Estimated by a model fitted to DFT

R-3m Bi(0001)/Fm-3m K2Se(111) stack by surrogate r2SCAN+rVV10 (remark: this method failed a lab check: work of separation) -> work of separation W_sep 0.24 J/m2
R-3m PdCoO2(0001)/Pm-3n Nb3Te(111) stack by surrogate r2SCAN+rVV10 -> work of separation W_sep 4.78 J/m2
P63/mmc AuSn(10-11) on P21/m TaSe3(10-2) by surrogate r2SCAN+rVV10 -> work of separation W_sep 0.78 J/m2
P63/mmc Tc(10-10) on Cmcm ZrSi(001) by surrogate r2SCAN+rVV10 -> work of separation W_sep 3.94 J/m2
Im-3m Fe(100) on R-3m NaHoS2(10-14) by surrogate r2SCAN+rVV10 (remark: this method failed a lab check: work of separation) -> work of separation W_sep 1.55 J/m2
P63mc MoN(10-11)/Pm-3m NbIr3(110) stack by surrogate r2SCAN+rVV10 -> work of separation W_sep 4.32 J/m2
Pm-3m RuAl(110)/P3m1 CuScS2(11-20) stack by surrogate r2SCAN+rVV10 (remark: this method failed a lab check: work of separation) -> work of separation W_sep 2.08 J/m2
P63/mmc Ti2GaN(10-11)/Pm-3n Cr3Si(100) stack by surrogate r2SCAN+rVV10 -> work of separation W_sep 3.32 J/m2
P63/mmc Mg(10-11)/C2/m TiO(001) stack by surrogate r2SCAN+rVV10 -> work of separation W_sep 1.66 J/m2
I4/mcm Zr2Si(211)/Pm-3m PdCu3(110) stack by surrogate r2SCAN+rVV10 -> work of separation W_sep 3.59 J/m2
Pm-3m ScRh3(111)/Fm-3m Co2FeGa(100) stack by surrogate r2SCAN+rVV10 -> work of separation W_sep 4.31 J/m2
P4/nmm TmOI(001)/Pnnm OsP2(101) stack by surrogate r2SCAN+rVV10 -> work of separation W_sep 0.38 J/m2
Pnnm InS(010)/C2/m HgCdO2(11-1) stack by surrogate r2SCAN+rVV10 -> work of separation W_sep 0.78 J/m2
Fm-3m Pt(111)/I4/mcm Ni2B(101) stack by surrogate r2SCAN+rVV10 -> work of separation W_sep 4.4 J/m2
F-43m AlAs(110)/P42/nmc ZrO2(101) stack by surrogate r2SCAN+rVV10 -> work of separation W_sep 1.12 J/m2
Pm-3n Mo3Si(110)/R3m BaTiO3(11-20) stack by surrogate r2SCAN+rVV10 (remark: this method failed a lab check: work of separation) -> work of separation W_sep 1.9 J/m2
interface between Rh(001) and Ni2B(112) (CuAl2 type) by surrogate r2SCAN+rVV10 (remark: this method has passed no lab check, and failed one on pairs that react) -> work of separation W_sep 4.62 J/m2
R-3m PtCoO2(0001)/Pnma LaInO3(001) stack by surrogate r2SCAN+rVV10 (remark: this method failed a lab check: work of separation) -> work of separation W_sep 3.15 J/m2
P21/c Ba2Bi2O5(10-1)/Pnnm RuP2(010) stack by surrogate r2SCAN+rVV10 -> work of separation W_sep 0.47 J/m2
F-43m AgI(100)/I4/mmm Ca4As2O(001) stack by surrogate r2SCAN+rVV10 -> work of separation W_sep 0.79 J/m2
P-6m2 WC(10-11)/Pbca ZnAs(100) stack by surrogate r2SCAN+rVV10 (remark: this method failed a lab check: work of separation) -> work of separation W_sep 2.35 J/m2
Pna21 ZnCl2(100) on C2/m Ga2O3(100) by surrogate r2SCAN+rVV10 -> work of separation W_sep 0.57 J/m2
Immm Ti3B4(001)/Fm-3m Xe(110) stack by surrogate r2SCAN+rVV10 (remark: this method failed a lab check: work of separation) -> work of separation W_sep 0.22 J/m2
P-3m1 ZrTe2(0001)/R-3m La2GeI2(0001) stack by surrogate r2SCAN+rVV10 (remark: this method failed a lab check: work of separation) -> work of separation W_sep 0.2 J/m2
R-3m PdCoO2(01-12) on Pm-3m CoGa(110) by surrogate r2SCAN+rVV10 -> work of separation W_sep 2.29 J/m2
P6/mmm YSi2(11-20)/P2/c GdTaO4(010) stack by surrogate r2SCAN+rVV10 (remark: this method failed a lab check: work of separation) -> work of separation W_sep 0.93 J/m2
P63/mmc MnAs(10-11)/I4/mmm MoSi2(101) stack by surrogate r2SCAN+rVV10 -> work of separation W_sep 2.18 J/m2
P63/mmc Ti2GaC(0001)/I4/mmm In(110) stack by surrogate r2SCAN+rVV10 -> work of separation W_sep 3.02 J/m2
I4/mcm CuAl2(110) on Cmcm ScSi(010) by surrogate r2SCAN+rVV10 -> work of separation W_sep 2.54 J/m2
Fd-3m Bi2Ir2O7(110)/R-3m RbHoO2(10-14) stack by surrogate r2SCAN+rVV10 (remark: this method failed a lab check: work of separation) -> work of separation W_sep 1.39 J/m2
Cmc21 WP2(010)/Fm-3m Pb(100) stack by surrogate r2SCAN+rVV10 -> work of separation W_sep 0.96 J/m2
I-42m Cu2WS4(001)/Fm-3m Rb2Se(110) stack by surrogate r2SCAN+rVV10 -> work of separation W_sep 0.27 J/m2